Learned estimates of DFT results for possibly hypothetical materials (not simulated directly):

Q: What does ML-HSE06 give for Cr4Al4CS14 (space group Aea2)?
A: The estimated electronic band gap is 1.55 eV.

Q: What does ML-HSE06 give for AuAlC2 (space group P63/mmc)?
A: The estimated electronic band gap is 0.23 eV.

Task: estimate the ML-HSE06 result for Al3Bi5Cl12 (space group R-3c).
Answer: estimated electronic band gap 2.40 eV

Task: estimate the ML-HSE06 result for La2AsBr2 (space group R-3m).
Answer: estimated electronic band gap 0.00 eV